Machine-learning estimates, not calculations

monoclinic HfO2, Cu at a site normally held by Hf directly beside Nb occupying one Hf site; ML-predicted HSE06 (remark: shallow levels aren't counted); E(+2/+1) − E_VBM 0.31 eV